# Values estimated by a neural network

ZrRh3 on c-BN (001) was studied in ML-r²SCAN with HSE06 band edges (remark: this method failed a lab check), where its electron barrier equals 3.6 eV.

Within ML-r2SCAN, Na2LiScP4H10O14 (P21/m) (at 300 K) is found to have an isotopically pure lattice thermal conductivity of 1.2 W/(m K).

A dilute Ge solute in Mo (Im-3m) was studied in ML-r2SCAN, where its heat of solution from its element equals 0.0 eV.

Within ML-r²SCAN+rVV10, Mg (0001) on a rhombohedral trifluoride-type AlF3 (01−12) substrate (remark: this method failed a lab check) is found to have a work of separation of 0.6 J/m².